amorphous Si34Sb34Zn26Ga6 oxide by ML-r²SCAN+rVV10 (remark: a learned potential made the glass) → formation energy E_f -2.08 eV/atom